Neural-network predictions for materials that may not exist (not simulated directly)

With ML-r²SCAN, we obtain for N₃ScV₃Zr₂ (P4/nmm) an estimated electronic band gap of 0.00 eV.
With ML-r²SCAN, we obtain for the (101) surface plane of SbTlZn (Pnma) an E_vac − E_VBM of 3.88 eV.
With an ML model of a learned potential, we obtain for amorphous silicon scandium tantalum titanium oxide (Si₀.₅Sc₀.₂₁Ta₀.₂₁Ti₀.₀₈O₂) a density ρ of 3.69 g/cc.
Calculations on Ca₁₀Eu₃O₂₈Ta₃Y₄ (R3̄) with ML-r²SCAN yield a me* of 32 m_0.
With ML-r2SCAN+rVV10 with HSE06 band edges, we obtain for Pnma CaSnO3(001) on Fm-3m CsF(100) a valence band offset ΔEv (positive if lower in CsF) of 1.75 eV.
Calculations on the K(110)/CaF₂(111) interface with ML-r2SCAN+rVV10 with HSE06 band edges (remark: this method failed a lab check) yield an n-type barrier height of 1.33 eV.
Calculations on the point defect Li_Ca in double perovskite Ca₃O₆Te with ML-r2SCAN with HSE06 band edges (remark: further charges may be stable) yield a (0/-) CTL above the VBM of 1.28 eV.
With ML-r²SCAN, we obtain for Hf₃P₆TaTi₂ (R3m) a compression modulus of 153 GPa.
Calculations on the 4H-SiC–a-Nb₀.₆Si₀.₄S₂.₃ interface with ML-r2SCAN with hybrid band edges (remark: a learned potential made the glass; this method failed a lab check) yield an electron barrier height of 0.69 eV.
Calculations on amorphous HfSiON (31.5 at.% Hf, 6.9 at.% Si, 30.8 at.% O and 30.8 at.% N) with ML-r²SCAN (remark: a learned potential made the glass) yield a low-frequency dielectric constant of 21.3.
Calculations on AsHgSbSn₃ (P2₁/m) with ML-r2SCAN+rVV10 yield an estimated electronic band gap of 0.00 eV.
Calculations on Ba₃InMg₂ (Cmmm) with ML-r²SCAN yield a ΔEf of -0.20 eV atom⁻¹.